Values estimated by a neural network (not calculations).

When La₃YO₆ (space group R3̄, rhombohedral) is calculated with ML-r²SCAN, the ratio of bulk to shear moduli (K/G) is 2.72.
We ran ML-r²SCAN on Pa₉Al₃CoSnGeAs (space group Amm2, orthorhombic) and found that its ratio of bulk to shear moduli (K/G) is 2.23.
We ran ML-r²SCAN on LaIrPdRhF₁₂ (space group P2₁, monoclinic) and found that its ratio of bulk to shear moduli (K/G) is 2.34.
We ran ML-r²SCAN on LaCu₁₀P₅ (space group Cmmm, orthorhombic) and found that its ratio of bulk to shear moduli (K/G) is 2.79.
We ran ML-r²SCAN on La₄NbZn₅ (space group P4/mmm, tetragonal) and found that its ratio of bulk to shear moduli (K/G) is 2.21.
When Sr₃HfMg₄Ir₈ (space group R3m, rhombohedral) is calculated with ML-r²SCAN, the ratio of bulk to shear moduli (K/G) is 2.56.
When ZnIn₄O₇ (space group C2/c, monoclinic) is calculated with ML-r²SCAN, the ratio of bulk to shear moduli (K/G) is 3.53.
We ran ML-r²SCAN on V₁₂Ga₃As (space group Pmmm, orthorhombic) and found that its ratio of bulk to shear moduli (K/G) is 2.49.
When TiMgW₄ (space group C2/m, monoclinic) is calculated with ML-r²SCAN, the ratio of bulk to shear moduli (K/G) is 2.16.
When PtTi₄Ga₃ (space group P3m1, trigonal) is calculated with ML-r²SCAN, the ratio of bulk to shear moduli (K/G) is 2.24.
We ran ML-r²SCAN on TaSn₅Cu₂ (space group C2/m, monoclinic) and found that its ratio of bulk to shear moduli (K/G) is 2.56.
When C₂Ag₄Si₃Sb (space group R3m, rhombohedral) is calculated with ML-r²SCAN, the ratio of bulk to shear moduli (K/G) is 2.67.
We ran ML-r²SCAN on Ca₃(PO₄)₂ (space group Pmm2, orthorhombic) and found that its ratio of bulk to shear moduli (K/G) is 2.05.
When PoPd₂Eu (space group Fm3̄m, cubic) is calculated with ML-r²SCAN, the ratio of bulk to shear moduli (K/G) is 4.19.
We ran ML-r2SCAN+rVV10 on NiRu₃Se₈ (space group R3̄c, rhombohedral) and found that its ratio of bulk to shear moduli (K/G) is 1.99.
When Ta₂MgTiC (space group P4/mmm, tetragonal) is calculated with ML-r²SCAN, the ratio of bulk to shear moduli (K/G) is 1.66.
When Sc₃Mn₃V₂FeIr₂₁ (space group P3, trigonal) is calculated with ML-r²SCAN, the ratio of bulk to shear moduli (K/G) is 1.87.
We ran ML-r²SCAN on BaSrW₂O₈ (space group I4̄m2, tetragonal) and found that its ratio of bulk to shear moduli (K/G) is 3.44.
We ran ML-r²SCAN on LaCo₆Sn₆Ge₂Au₃ (space group P3m1, trigonal) and found that its ratio of bulk to shear moduli (K/G) is 2.57.
We ran ML-r²SCAN on Ti₂WS₄ (space group C2/m, monoclinic) and found that its ratio of bulk to shear moduli (K/G) is 1.61.
When Lu₂TeO₆ (space group P321, trigonal) is calculated with ML-r²SCAN, the ratio of bulk to shear moduli (K/G) is 2.29.
We ran ML-r²SCAN on YZrPd₄ (space group Fddd, orthorhombic) and found that its ratio of bulk to shear moduli (K/G) is 3.65.
When Sn₂Ga₅Al (space group Immm, orthorhombic) is calculated with ML-r²SCAN, the ratio of bulk to shear moduli (K/G) is 4.72.
We ran ML-r²SCAN on Y₄Zr₃O₁₂ (space group P1̄, triclinic) and found that its ratio of bulk to shear moduli (K/G) is 2.13.